# Machine-learning estimates for known or invented materials

Compound & Theory & Remark & Result \\
\hline
orthorhombic ZnCl$_{2}$(100)/orthorhombic BiVO$_{4}$(001) stack & ML-r²SCAN+rVV10 with HSE06 band edges & - & barrier height for holes going from ZnCl$_{2}$ to BiVO$_{4}$ 0.0 eV \\
orthorhombic CaSc$_{2}$O$_{4}$(100)/monoclinic Gd$_{3}$BiO$_{3}$(001) stack & ML-r²SCAN+rVV10 with HSE06 band edges & 4f levels left out & barrier height for holes going from CaSc$_{2}$O$_{4}$ to Gd$_{3}$BiO$_{3}$ -4.5 eV \\